## tungsten in aluminum at 900 K
ML-r2SCAN results
free energy change per solute atom on segregation from the bulk to grain boundaries: -0.3 eV